Values estimated by a neural network for possibly hypothetical materials (not first-principles results):

Task: estimate the ML-r2SCAN+rVV10 result for K2Ba4O5 [R-3m].
Answer: electron effective mass 0.7 m₀

Q: What does ML-DFT-r2SCAN give for Ba5IrNa2O12W [No. 35]?
A: The electron effective mass is 6 m₀.

Task: estimate the ML-DFT-r2SCAN result for TlPbGaF6 [Imma].
Answer: electron effective mass 1.1 m₀

Q: What does ML-DFT-r2SCAN give for Ca2P2Zn [No. 14]?
A: The electron effective mass is 0.9 m₀.

Task: estimate the ML-DFT-r2SCAN result for K2SnF6 [Fm-3m].
Answer: electron effective mass 0.7 m₀

Q: What does ML-r2SCAN+rVV10 give for AgAsCl [No. 166]?
A: The electron effective mass is 0.21 m₀.

Q: What does ML-r2SCAN+rVV10 give for Hf(Te2O4)2·2H2O [C2/c]?
A: The electron effective mass is 1.6 m₀.

Q: What does ML-DFT-r2SCAN give for Sm2Fe2O3Te2 [I4/mmm]?
A: The electron effective mass is 13 m₀.

Task: estimate the ML-DFT-r2SCAN result for Cs4SnGe8 [I4mm].
Answer: electron effective mass 0.8 m₀

Q: What does ML-DFT-r2SCAN give for SrPt(AlS3)2 [R-3]?
A: The electron effective mass is 1.5 m₀.

Task: estimate the ML-DFT-r2SCAN result for CdSi2Pd2S7 [F-43m].
Answer: electron effective mass 0.8 m₀

Q: What does ML-r2SCAN+rVV10 give for C12H12N2 [No. 2]?
A: The electron effective mass is 4 m₀.

Task: estimate the ML-r2SCAN+rVV10 result for Zr2H10GaN [C2/c].
Answer: electron effective mass 1.2 m₀

Q: What does ML-DFT-r2SCAN give for Na2Li3V5O15 [P21/c]?
A: The electron effective mass is 15 m₀.

Task: estimate the ML-DFT-r2SCAN result for CuO14Se2Te2Yb2 [No. 2].
Answer: electron effective mass 46 m₀

Task: estimate the ML-r2SCAN+rVV10 result for AlKP2S3Se4 [No. 5].
Answer: electron effective mass 1.1 m₀

Task: estimate the ML-DFT-r2SCAN result for Ag3Ge2NaO6 [No. 12].
Answer: electron effective mass 0.4 m₀

Task: estimate the ML-r2SCAN+U+rVV10 result for K2Mn(C2O4)2·6H2O [P21/c].
Answer: electron effective mass 6 m₀

Task: estimate the ML-r2SCAN+rVV10 result for AlGeI5 [No. 9].
Answer: electron effective mass 0.9 m₀

Q: What does ML-r2SCAN+rVV10 give for HgInTeI [P3m1]?
A: The electron effective mass is 0.15 m₀.

Q: What does ML-r2SCAN+rVV10 give for AlAs2Cs6Li5Se2Te2 [No. 72]?
A: The electron effective mass is 0.5 m₀.

Q: What does ML-DFT-r2SCAN give for Ac(CN2)I [P21/m]?
A: The electron effective mass is 1.2 m₀.

Q: What does ML-DFT-r2SCAN give for Ge2O14PtSr8 [No. 5]?
A: The electron effective mass is 2.8 m₀.

Q: What does ML-DFT-r2SCAN give for KNa2LiThS4 [P-1]?
A: The electron effective mass is 1.4 m₀.

Task: estimate the ML-DFT-r2SCAN result for F9HgK3Mg2 [No. 164].
Answer: electron effective mass 0.8 m₀

Q: What does ML-DFT-r2SCAN give for K3MoO3 [Cmcm]?
A: The electron effective mass is 1.8 m₀.

Task: estimate the ML-DFT-r2SCAN result for AlCoGaO4 [No. 91].
Answer: electron effective mass 0.4 m₀

Q: What does ML-r2SCAN+rVV10 give for Ge2RaSe2Te3 [No. 227]?
A: The electron effective mass is 0.5 m₀.

Q: What does ML-r2SCAN+rVV10 give for AsCl5F6 [No. 15]?
A: The electron effective mass is 8 m₀.

Task: estimate the ML-DFT-r2SCAN result for Sr3N2 [P-1].
Answer: electron effective mass 0.25 m₀

Task: estimate the ML-r2SCAN+rVV10 result for BrF2RbTl2 [No. 11].
Answer: electron effective mass 0.7 m₀

Q: What does ML-r2SCAN+rVV10 give for LuO24Re3W3Y2 [No. 164]?
A: The electron effective mass is 2.6 m₀.